Estimates, from a fitted model

# ML-estimated Debye temperature [kelvin]; ML-estimated formation enthalpy per atom [eV/atom]; ML-estimated shear modulus [GPa]; ML-estimated highest zone-center phonon frequency [cm⁻¹]; ML-estimated thermal conductivity [W/(cm K)]
Ce7Ni7.17Ge0.83In6 = 230 -0.54 32.8 230 0.020
LuCo2Si = 380 -0.64 81 360 0.20
Ba2PReS6 = 210 -1.34 16.2 590 0.010
HoNiGe = 310 -0.85 60 240 0.14
KBi = 130 -0.44 8.0 130 0.042
As5PO10 = 270 -1.60 16.0 1000 0.019
TaFe1.1316Ti0.0984Te3 = 180 -0.34 20.4 270 0.016
Ga0.2Zn0.8 = 310 -0.06 36.1 230 0.64
Ho3Al5O12 = 640 -3.67 112 870 0.09
F0.2Co0.8 = 390 -0.49 60 350 0.30
NdPd4P2 = 270 -0.91 46.0 350 0.09
Cr2ZnC = 530 -0.12 92 660 0.12
orthorhombic CsEu7S11 (space group Cmce) = 230 -2.11 26.0 320 0.014
orthorhombic Lu0.95Er0.05Ni0.68Si3.13 (space group Cmmm) = 470 -0.57 79 420 0.21
Ta0.63V0.37 = 260 -0.05 52 290 0.17
Li2AsAu = 240 -0.57 27.7 340 0.025
Rb3Cu2Zn5S10 = 260 -0.93 19.5 390 0.012
HfMn2Ge2 = 360 -0.45 66 310 0.049
K4YRh4 = 160 -0.01 10.0 290 0.31
Na2Er = 150 0.09 5.8 160 0.30
tetragonal EuAgSb2 (space group P4/nmm) = 200 -0.68 25.7 150 0.09
GaOs4Si12 = 470 -0.31 98 480 0.13
CaPd2P1.92Ga0.08 = 300 -0.88 46.1 420 0.33
Cd2NdSe (space group Cmcm) = 210 -0.96 29.0 160 0.14